Learned estimates of DFT results

When Cu(111) on NaTaO3(001) (orthorhombic perovskite structure) is calculated with ML-r²SCAN+rVV10 (remark: this method failed a lab check), the adhesion work (no more than twice the surface energy of the metal) is 0.82 J/m².